ML-r2SCAN gives orthorhombic HfScAs [#62] (remark: without LO-TO splitting) a top optical phonon of 269 cm⁻¹.
ML-r²SCAN+rVV10 with HSE06 band edges predicts that orthorhombic Y₃TaO₇(110) on hexagonal Si₃N₄(0001) has a valence offset (film less substrate) of -1.91 eV.